# Learned estimates of DFT results for materials that may not exist (not calculations)

Ra18ThPt3SeO16 (Pm); ML-r²SCAN shifted to the HSE06 gap; refractive index at 589 nm: 2.46
Ba2SnTe3 (No. 71); ML-r²SCAN shifted to the HSE06 gap + spin-orbit coupling; refractive index at 589 nm: 3.44